Surrogate-model predictions

Ta3AlC2(0001) [P63/mmc] on CoSn(20-21) [P6/mmm] was studied in ML-r²SCAN+rVV10, where its interface separation energy equals 3.97 J m-2.
Al(110) [Fm-3m] on TiO2(100) [P42/mnm] was studied in ML-r²SCAN+rVV10 (remark: this method failed a lab check: work of separation), where its interface separation energy equals 1.16 J m-2.
ScSb(100) [Fm-3m] on GeTe(100) [Fm-3m] was studied in ML-r²SCAN+rVV10 (remark: this method failed a lab check: work of separation), where its interface separation energy equals 1.16 J m-2.
Within ML-r²SCAN+rVV10, Ta2C(10-10) [P-3m1] on CuAl2(211) [I4/mcm] is found to have an interface separation energy of 3.99 J m-2.
ScPt3(100) [Pm-3m] on CaI2(0001) [P-3m1] was studied in ML-r²SCAN+rVV10 (remark: this method failed a lab check: work of separation), where its interface separation energy equals 0.55 J m-2.
Within ML-r²SCAN+rVV10, Ti3Al(20-21) [P63/mmc] on CaSnF6(01-12) [R-3] (remark: this method failed a lab check: work of separation) is found to have an interface separation energy of 2.58 J m-2.
FePt(100) [P4/mmm] on WSi2(110) [I4/mmm] was studied in ML-r²SCAN+rVV10, where its interface separation energy equals 4.34 J m-2.
Dy(10-10) [P63/mmc] on Hf3Ge2(100) [P4/mbm] was studied in ML-r²SCAN+rVV10, where its interface separation energy equals 2.77 J m-2.
Within ML-r²SCAN+rVV10, Bi(01-12) [R-3m] on CuAl2(101) [I4/mcm] is found to have an interface separation energy of 1.29 J m-2.
Ti3InN(100) [Pm-3m] on K2Te(111) [Fm-3m] was studied in ML-r²SCAN+rVV10 (remark: this method failed a lab check: work of separation), where its interface separation energy equals 0.42 J m-2.
Within ML-r²SCAN+rVV10, Ag(111) [Fm-3m] on RbBr(100) [Fm-3m] (remark: this method failed a lab check: work of separation) is found to have an interface separation energy of 0.35 J m-2.
Within ML-r²SCAN+rVV10, P4/mmm Sr2Nb5O9(001) on I4/mcm W2B(211) is found to have an interface separation energy of 2.11 J m-2.
Within ML-r²SCAN+rVV10, ZrGe2(010) [Cmcm] on V3Si(100) [Pm-3n] is found to have an interface separation energy of 3.37 J m-2.
Ag(111)/polar orthorhombic hafnia-structured HfO2(110) was studied in ML-r²SCAN+rVV10 (remark: this method failed a lab check: a work of adhesion's change between two substrates), where its work of interfacial separation per unit area equals 1 J m-2.
CuTe(001) [Pmmn] on TiGe2(001) [Fddd] was studied in ML-r²SCAN+rVV10, where its interface separation energy equals 0.64 J m-2.
Within ML-r²SCAN+rVV10, P6/mmm BaAg5(11-21) on I4/mmm KAgO(101) (remark: this method failed a lab check: work of separation) is found to have an interface separation energy of 0.97 J m-2.